compound, symmetry, case, theory, remark, result
tetragonal LaCrIrP2, I-4m2, -, ML-DFT-r2SCAN, -, plasma frequency 2.70 eV
orthorhombic YAlNiPt4Rh5, Cmmm, -, ML-DFT-r2SCAN, -, bulk modulus 220 GPa
orthorhombic TiFe3Ni12, Amm2, -, ML-DFT-r2SCAN, -, phonon-limited resistivity at 300 K 9.4 μΩ cm
CeHgF6, Fm-3m, "interstitial Ce, in the growth that favours it most", ML-r2SCAN+rVV10 with HSE06 band edges, further charges may be stable, formation energy with Fermi level in mid gap 1.79 eV
BaCa2Si3O9, P-1, -, ML-DFT-r2SCAN, -, electron effective mass 0.49 electron masses
rhombohedral LaMg14Hg7Te21S2, R3m, "Te interstitial (Te_i), under the most favorable growth conditions for the defect", ML-r2SCAN+rVV10 with HSE06 band edges, further charges may be stable, formation energy with Fermi level in mid gap 1.19 eV
orthorhombic BPS4 (boron thiophosphate), I222, F dopant on a S site (F_S), ML-r2SCAN+rVV10 with HSE06 band edges, further charges may be stable, transition level above valence band (+1/0) 0.98 eV
monoclinic Ba2FeTeO6, C2/m, -, ML-DFT-HSE06, -, electronic permittivity 3.94
triclinic TlGaSi7Te12, P1, temperature: 300, ML-DFT-r2SCAN, -, mean lattice thermal conductivity with one isotope of each element at 300 K by the Boltzmann equation in r2SCAN 0.258 W/(m K)
monoclinic PtSnF6, C2/m, -, ML-r2SCAN+rVV10, -, hole mass 10.9 m_e
Ni(001) on NbC(001) (rock salt structure), -, -, ML-r2SCAN+rVV10, this method failed a lab check, work of separation 3.45 J/m²
orthorhombic Zr2Se(100) on top of tetragonal PrOI(001), -, -, ML-r2SCAN+rVV10 with HSE06 band edges, this method failed a lab check; 4f levels left out, electron barrier 0.93 eV